Surrogate-model predictions

Within estimated HSE06, a magnesium–zinc defect pair (Mg(i)–Zn(Mg)) in MgO in Fm-3m is found to have a binding energy of the complex ((Zn(Mg)-Mg(i))¹⁺ from Zn(Mg)⁰ + Mg(i)¹⁺, energy cost of separating the pair) of 1.32 eV.
A lithium–copper defect pair (Li(i)–Cu(i)) in diamond cubic Si was studied in ML-estimated HSE06, where its binding energy of the complex ((Cu(i)-Li(i))¹⁺ from Cu(i)⁰ + Li(i)¹⁺, energy cost of separating the pair) equals 0.2 eV.
Ga on Zn's site next to interstitial Cl in wurtzite ZnO in P63mc was studied in estimated HSE06, where its binding energy of the complex (neutral defects, energy cost of separating the pair) equals -0.65 eV.
A scandium–nitrogen defect pair (Sc(Ge)–N(O)) in hexagonal GeO2 was studied in ML-predicted HSE06, where its binding energy of the complex ((N(O)-Sc(Ge))¹⁻ from N(O)⁰ + Sc(Ge)¹⁻, energy cost of separating the pair) equals -0.15 eV.